Machine-learning estimates, not calculations

| Crystal | Symmetry | Case | Theory | Remark | Result |
|---|---|---|---|---|---|
| β-Si3N4 | P63/m | nearest-neighbor pair of a C atom at an interstitial site and a B atom occupying a Si site | surrogate HSE06 | - | binding energy for all-neutral constituents 3.76 eV |
| 3C-SiC | - | 1NN complex of F substituting for Si with Nb at a site normally held by Si | estimated HSE06 | shallow levels aren't counted | E(+2/+1) − E_VBM 1.17 eV |
| baddeleyite-type HfO2 | - | nitrogen atom at an interstitial site beside yttrium at a hafnium site | surrogate HSE06 | shallow levels aren't counted | E(-1/-2) − E_VBM 2.86 eV |
| diamond-cubic Ge | Fd-3m | Zn atom occupying a Ge site beside a S atom occupying a Ge site | ML-HSE06 | - | pair binding energy at total charge 0 1.73 eV |